| Compound | Space group | Theory | Remark | Result |
|---|---|---|---|---|
| Sr0.5Pb0.5GeO3/AgTaO3 on SrTiO3(001) | - | an ML model of a dielectric-dependent hybrid + SOC | this method failed a lab check | valence band lineup (Sr$_{0.5}$Pb$_{0.5}$GeO$_{3}$ measured from AgTaO$_{3}$) 0.22 eV |
| LaIr$_{5}$/GaP(110) | - | ML-DFT-r2SCAN | - | areal energy density of the interface -0.57 J/m2 |
| (111) PdHfF$_{6}$ surface | Fm$\bar{3}$m, no. 225 | ML-DFT-r2SCAN | - | surface formation energy 0.51 J/m2 |
| Sb(0001) on ReO3(110) (rhenium trioxide structure) | - | ML-r2SCAN+rVV10 | this method failed a lab check | interface separation energy 0.37 J/m2 |
| monolayer GaTe on Ir(100) | - | ML-r2SCAN+rVV10 with HSE06 band edges | this method failed a lab check | barrier height Φ$_{Bn}$ 0.92 eV |
| SrLaInPd$_{5}$Au$_{2}$ | P$\bar{1}$, no. 2 | ML-DFT-r2SCAN | - | predicted energy band gap 0.00 eV |
| (221) L12 Pt$_{3}$Cd surface | - | ML-DFT-r2SCAN | - | WF 4.86 eV |
| Sm$_{4}$EuFe$_{10}$Ni$_{3}$Ge$_{2}$C | R3m, no. 160 | ML-DFT-r2SCAN | - | bulk resistivity at room temperature 107 μΩ-cm |